Task: estimate the ML-r2SCAN+rVV10 result for the ZnGa2Te4 (100)/NaCl (100) interface (remark: this method failed a lab check).
Answer: separation work 0.1 J m-2

Task: estimate the ML-r2SCAN meta-GGA result for the (010) surface of VNi14Si (C2/m).
Answer: energy of oxygen adsorption with the regularized-restored SCAN (r²SCAN) functional -1.1 eV

Task: estimate the ML-r2SCAN meta-GGA result for Rh3S4 (C2/m).
Answer: estimated band-gap energy 0.0 eV

Task: estimate the ML-HSE06 hybrid DFT result for the (0001) surface of BaSiTeO6 (P-31c) (from the bulk band edges).
Answer: E_vac − E_VBM 4.8 eV